compound, space group, case, functional, remark, result
Sc2PdSi3, No. 69, -, ML-r²SCAN, -, estimated E_gap 0.00 eV
Al3CdSbSe6, No. 149, -, ML-r²SCAN, -, m_h* 1.13 m_0
Fddd Ag2SO4(111) covered by P-3m1 Rb2PtC2(10-10), -, -, ML-r2SCAN+rVV10, this method failed a lab check, interfacial work of separation 0.96 J/m^2
MgZrCuAu, No. 194, -, ML-r²SCAN, -, bulk modulus B 113 GPa
CeBe2O4Cl, No. 2, "(001) slab, from the bulk band edges", ML-r2SCAN+U, -, ionization potential 7.42 eV
β-(In0.125Ga0.875)2O3/β-(Al0.625Ga0.375)2O3 on a (001) β-Al0.5Ga1.5O3 substrate, -, -, an ML model of a dielectric-dependent hybrid with spin–orbit coupling, this method failed a lab check, VBM of the first layer relative to the second layer 0.25 eV
crystalline HfZrC2 on amorphous HfSiO4, -, -, ML-r²SCAN, a learned potential made the glass, work of adhesion W_ad for rigid separation 1.26 J/m^2
β-(Al0.375Ga0.625)2O3/β-AlGaO3 on a (−201) β-Ga2O3 substrate, -, -, an ML model of a dielectric-dependent hybrid with spin–orbit coupling, this method failed a lab check, VBM of the first layer relative to the second layer 0.07 eV
glassy Si0.57Y0.26La0.17O1.785, -, -, ML-r²SCAN, a learned potential made the glass, estimated E_g including tail states 4.59 eV
Rb2LiFeF6, No. 225, -, ML-HSE, -, high-frequency dielectric constant ε_∞ 2.27
Ag2MoO4, No. 58, oxygen vacancy, ML-DD-RSH-CAM, further charges may be stable, transition level ε(0/-) measured from the VBM 3.03 eV
A15 W, -, single silver impurity atom, ML-r²SCAN, -, solution enthalpy referenced to the pure solute element 2.36 eV
P2_1/c ZrO2(110) covered by P4/mmm FePd(101), -, -, ML-r2SCAN+rVV10, this method failed a lab check, interfacial work of separation 1.56 J/m^2
Zn16Ta7NbN24, Pm, -, ML-HSE, -, estimated E_gap 3.53 eV
Y3GaO6, No. 36, (110) slab, ML-RPBE, -, H adsorption energy (RPBE) 1.12 eV
glassy Ge7In19Te74, -, -, ML-r²SCAN, a learned potential made the glass, static dielectric constant ε_0 29.9
Os3Pt electrode on a-Al2O3, -, -, ML-r²SCAN, a learned potential made the glass, work of adhesion W_ad for rigid separation 1.52 J/m^2
Sb(0001)/Zr-terminated CaZrO3(010) interface, -, -, ML-r2SCAN+rVV10 with HSE06 band edges, -, electron barrier height 3.02 eV
CoNi5Ge3, P63/mcm, (10-10) surface, ML-r²SCAN, -, surface energy γ 1.42 J/m^2
NiAl(110)/single-layer α-In2Se3 (tetrahedral In down), -, -, ML-r2SCAN+rVV10, -, work of adhesion W_adh for rigid separation 0.34 J/m^2
CuNbO3, No. 12, chromium at the niobium position, ML-DD-RSH-CAM, further charges may be stable, transition level ε(+/0) measured from the VBM 0.14 eV
Mn6Pd16As7, Fm-3m, (111) surface, ML-r²SCAN, -, hydrogen adsorption energy calculated with the r²SCAN functional -0.51 eV
Pt3Sn(111)/single-layer MoTe2, -, -, ML-r2SCAN+rVV10, -, work of adhesion W_adh for rigid separation 1.14 J/m^2
Dy6WO12, No. 148, -, ML-r2SCAN+rVV10, -, α_V/3 at 300 K 7.6 ×10⁻⁶ K⁻¹